Estimated by a model fitted to DFT

ML-estimated r2SCAN+rVV10 run on hexagonal Nb3Se4(11-20) grown on orthorhombic PdSi(101) finished: work of separation = 0.96 J/m²
ML-estimated r2SCAN+rVV10 run on trigonal InSiTe3(0001) grown on rhombohedral Ge4As2Te7(0001) finished: work of separation = 0.36 J/m²
ML-estimated r2SCAN+rVV10 run on Pm-3m AuZn(100) on Fm-3m PtSn2(110) finished: work of separation = 1.91 J/m²
ML-estimated r2SCAN+rVV10 run on R-3m PdCoO2(01-12) on P-4m2 InGaP2(100) [zincblende (110)] (remark: this method failed a lab check: work of separation) finished: work of separation = 1.16 J/m²